# Machine-learning estimates (not simulated directly)

At the ML-r2SCAN with HSE06 band edges level, Cl replacing S in RbPt2S3 (R-3m) (remark: further charges may be stable) shows a transition level above valence band (+1/0) of 1.16 eV.

At the ML-DD-RSH-CAM level, Cu on Ca's site in CaAu2O4 (I41/a) (remark: further charges may be stable) shows a transition level above valence band (+1/0) of 0.75 eV.

At the ML-r2SCAN with HSE06 band edges level, Fe replacing Mg in magnesium tungstate (MgWO4) (P2/c) (remark: further charges may be stable) shows a transition level above valence band (+1/0) of 3.11 eV.

At the ML-HSE level, a Te-on-Mg antisite defect in Mg2ZnTe3 (Cc) (remark: further charges may be stable) shows a transition level above valence band (+1/0) of 0.76 eV.

At the ML-r2SCAN with HSE06 band edges level, the Sn vacancy in CdHgSn2P4 (I-4) (remark: further charges may be stable) shows a transition level above valence band (+1/0) of 0.42 eV.

According to ML-r2SCAN+rVV10 with HSE06 band edges, La vacancy in LaAc4N5 (I4) (remark: further charges may be stable) has a transition level above valence band (+1/0) of 0.53 eV.

According to ML-r2SCAN+rVV10 with HSE06 band edges, Dy replacing Sr in Sr2ZnAsP (P21/m) (remark: further charges may be stable; 4f levels left out) has a transition level above valence band (+1/0) of 1.18 eV.

According to ML-DD-RSH-CAM, the P vacancy in BeGeTeP (I212121) (remark: further charges may be stable) has a transition level above valence band (+1/0) of 0.28 eV.

According to ML-r2SCAN with HSE06 band edges, W replacing Nb in Nb2Pd3Se8 (Pbam) (remark: further charges may be stable) has a transition level above valence band (+1/0) of 0.93 eV.

According to ML-HSE, a S-on-P antisite defect in argyrodite Ag7PS6 (remark: further charges may be stable) has a transition level above valence band (+1/0) of 1.04 eV.

At the ML-HSE level, Al replacing Mg in MgZn4Se5 (I-4) (remark: further charges may be stable) shows a transition level above valence band (+1/0) of 2.64 eV.

According to ML-HSE, Te replacing Bi in Bi2Se2S (R3m) (remark: further charges may be stable) has a transition level above valence band (+1/0) of 1.09 eV.